Within an ML model of a dielectric-dependent hybrid+SOC, Ba0.5Ca0.5Zr0.25Sn0.75O3/Ca0.5Pb0.5Sn0.5Ti0.5O3 on SrHf0.75Ti0.25O3(001) (remark: this method failed a lab check) is found to have an electron barrier from the first layer into the second of -0.15 eV. Within an ML model of a dielectric-dependent hybrid+SOC, CaSn0.25Ti0.75O3/PbTiO3 on PbHf0.25Ti0.75O3(001) (remark: this method failed a lab check) is found to have an electron barrier from the first layer into the second of -0.36 eV. Within an ML model of a dielectric-dependent hybrid+SOC, the LaAl<sub>0.75</sub>Sc<sub>0.25</sub>O<sub>3</sub>/KTa<sub>0.5</sub>Nb<sub>0.5</sub>O<sub>3</sub> interface on PbTiO<sub>3</sub>(001) (remark: this method failed a lab check) is found to have an electron barrier from the first layer into the second of -2.81 eV. the AgTaO<sub>3</sub>/YSc<sub>0.25</sub>In<sub>0.75</sub>O<sub>3</sub> interface on SrZr<sub>0.5</sub>Sn<sub>0.5</sub>O<sub>3</sub>(001) was studied in an ML model of a dielectric-dependent hybrid+SOC (remark: this method failed a lab check), where its electron barrier from the first layer into the second equals 1.51 eV. the β-(Al<sub>0.25</sub>Ga<sub>0.75</sub>)<sub>2</sub>O<sub>3</sub>/β-Al<sub>1.25</sub>In<sub>0.25</sub>Ga<sub>0.5</sub>O<sub>3</sub> interface on β-Al<sub>1.25</sub>Ga<sub>0.75</sub>O<sub>3</sub>(001) was studied in an ML model of a dielectric-dependent hybrid+SOC (remark: this method failed a lab check), where its electron barrier from the first layer into the second equals 0.22 eV. the β-(Al<sub>0.625</sub>Ga<sub>0.375</sub>)<sub>2</sub>O<sub>3</sub>/β-(Al<sub>0.75</sub>In<sub>0.25</sub>)<sub>2</sub>O<sub>3</sub> interface on β-Al<sub>0.5</sub>Ga<sub>1.5</sub>O<sub>3</sub>(−201) was studied in an ML model of a dielectric-dependent hybrid+SOC (remark: this method failed a lab check), where its electron barrier from the first layer into the second equals -0.12 eV. the Ba<sub>0.5</sub>Sr<sub>0.5</sub>TiO<sub>3</sub>/SrSnO<sub>3</sub> interface on KNbO<sub>3</sub>(001) was studied in an ML model of a dielectric-dependent hybrid+SOC (remark: this method failed a lab check), where its electron barrier from the first layer into the second equals 0.27 eV. the YAl<sub>0.5</sub>In<sub>0.5</sub>O<sub>3</sub>/SrZrO<sub>3</sub> interface on LaAl<sub>0.75</sub>In<sub>0.25</sub>O<sub>3</sub>(001) was studied in an ML model of a dielectric-dependent hybrid+SOC (remark: this method failed a lab check), where its electron barrier from the first layer into the second equals -0.77 eV. the SrZr<sub>0.75</sub>Sn<sub>0.25</sub>O<sub>3</sub>/Ba<sub>0.5</sub>Ca<sub>0.5</sub>Zr<sub>0.25</sub>Hf<sub>0.75</sub>O<sub>3</sub> interface on BiScO<sub>3</sub>(001) was studied in an ML model of a dielectric-dependent hybrid+SOC (remark: this method failed a lab check), where its electron barrier from the first layer into the second equals -0.42 eV. Ca0.5Pb0.5SnO3/BiScO3 on Ba0.5Ca0.5TiO3(001) was studied in an ML model of a dielectric-dependent hybrid+SOC (remark: this method failed a lab check), where its electron barrier from the first layer into the second equals 0.22 eV. the Ba<sub>0.5</sub>Pb<sub>0.5</sub>TiO<sub>3</sub>/AgTaO<sub>3</sub> interface on KNbO<sub>3</sub>(001) was studied in an ML model of a dielectric-dependent hybrid+SOC (remark: this method failed a lab check), where its electron barrier from the first layer into the second equals 0.36 eV. the SrSnO<sub>3</sub>/La<sub>0.5</sub>Bi<sub>0.5</sub>ScO<sub>3</sub> interface on LaInO<sub>3</sub>(001) was studied in an ML model of a dielectric-dependent hybrid+SOC (remark: this method failed a lab check), where its electron barrier from the first layer into the second equals 1.10 eV.